* crystalline Ta<sub>3</sub>NbC<sub>4</sub> electrode on amorphous ZrO<sub>2</sub>, interfacial oxygen 7 nm⁻²: ML-DFT (r2SCAN) (remark: a learned potential made the glass) work of adhesion W<sub>ad</sub> for rigid separation 2.87 J m⁻²
* amorphous Sn–Ge–Sb–S (47 at.% Sn, 17 at.% Ge, 22 at.% Sb and 14 at.% S): ML-r²SCAN+rVV10 (remark: a learned potential made the glass) Young modulus 43.8 GPa
* SrSnO<sub>3</sub>/NaSbO<sub>3</sub> heterojunction on NdScO<sub>3</sub>(001): an ML model of a dielectric-dependent hybrid+SOC (remark: this method failed a lab check) E<sub>c</sub>(NaSbO<sub>3</sub>) - E<sub>c</sub>(SrSnO<sub>3</sub>) -1.55 eV
* Sn contact on ZnS(001): ML-DFT (r2SCAN) interface energy per unit area 0.56 J m⁻²
* InGa<sub>3</sub>P<sub>4</sub> (P-43m), antisite phosphorus on the indium sublattice: ML-r²SCAN+rVV10 with HSE06 band edges (remark: further charges may be stable) E(1+/0) - E<sub>VBM</sub> 1.31 eV
* MoNSeO7 (P-1), Mo vacancy: ML-DD-RSH-CAM (remark: further charges may be stable) E(1+/0) - E<sub>VBM</sub> 2.23 eV
* MgAg contact on Si(110), with interfacial Sc: ML-r²SCAN with HSE06 band edges (remark: this method failed a lab check) n-type barrier height 0.45 eV
* Ta<sub>5</sub>Pu<sub>3</sub>O<sub>12</sub> (P1): ML-DFT (r2SCAN) isotopically pure average lattice thermal conductivity at 300 K (r2SCAN, BTE) 6.9 W/mK
* crystalline Ti3WN4 on amorphous Al2O3 with 4.5 O/nm² between them: ML-DFT (r2SCAN) (remark: a learned potential made the glass) work of adhesion W<sub>ad</sub> for rigid separation 3.89 J m⁻²
* HgCd<sub>3</sub> (P6<sub>3</sub>/mmc): ML-r²SCAN+rVV10 formation energy from the elements 0.00 eV atom⁻¹
* CuAl contact on GaN(000-1): ML-r²SCAN with HSE06 band edges (remark: this method failed a lab check) n-type barrier height 0.79 eV
* amorphous As24Ge53Se23: ML-r²SCAN with HSE06's shift (remark: a learned potential made the glass; this method failed a lab check) estimated Tauc bandgap E<sub>g</sub> 0.53 eV
* tugarinovite-type MoO<sub>2</sub>(010) covered by Al<sub>3</sub>Sc(111): ML-r²SCAN+rVV10 (remark: this method failed a lab check) work of separation 2.55 J m⁻²
* amorphous TeYAlO<sub>x</sub> (Te:Y:Al = 72:15:13): ML-r²SCAN with HSE06's shift (remark: a learned potential made the glass; this method failed a lab check) estimated Tauc bandgap E<sub>g</sub> 3.73 eV
* rock salt-type KBr(001) covered by Pt(001): ML-r²SCAN+rVV10 with HSE06 band edges n-type barrier height 2.69 eV
* amorphous MgSiTaO<sub>x</sub> (Mg:Si:Ta = 56:41:3): an ML model of a learned potential mass per unit volume 2.95 g/cm^3